Please note that all values here are machine-learned estimates of the indicated method's results, not actual calculations or measurements. Some random noise has been added.

The entry for an antimony–cobalt defect pair (Sb_As–Co_i) in CuAu-I ordered In0.5Ga0.5As (#115, an ordered alloy) records the surrogate HSE06 hybrid DFT binding energy (positive if they attract) (between neutral defects) as about 0.42 eV.
For the Ti adatom and a single F atom replacing S on neighbouring sites in 1L-WS2, the defect-pair binding energy (all species neutral, positive for attraction) at the surrogate HSE06 hybrid DFT level of theory is 3.98 eV.
With exchange and correlation described by surrogate HSE06 hybrid DFT, the binding energy (positive if they attract) (between neutral defects) for a defect pair of H on the As site and a vanadium interstitial defect in zincblende GaAs (F-43m, #216) is 2.8 eV.
For the first-neighbour pair formed by a single Pd adatom and a single Cu adatom in 1L-MoSe2, the surrogate HSE06 hybrid DFT neutral complex binding energy is 0.9 eV.
Method: surrogate HSE06 hybrid DFT; property: binding energy (positive if they attract) (between neutral defects); structure: Pd on Al's site next to interstitial C in theta-Al2O3 (C2/m); value: 2.9 eV.
The entry for a Ca_Al-Cu_Al pair in AlAs records the surrogate HSE06 hybrid DFT pair binding energy for neutral defects (energy released on pairing) as 0.55 eV.
The table lists the surrogate HSE06 hybrid DFT association energy (energy released on pairing, with all species neutral) for 1L-MoS2 containing a vacancy on the S sublattice and N at a site normally held by S as nearest neighbours as about 1.9 eV.
